Cu3TaTe3S (R3m) / ML-r2SCAN and r2SCAN+rVV10 / Δn 0.132
Rh3Al5 (I4/mmm) / ML-r2SCAN / ε2^inter(2 eV) 14.1
Gd4Mg2SnO10 (Pc) / ML-r2SCAN+U / μ0M 0.002 T
LiBa2Ta3O10 (P4/mmm) / ML-r2SCAN shifted to the HSE06 gap / static electronic birefringence 0.0256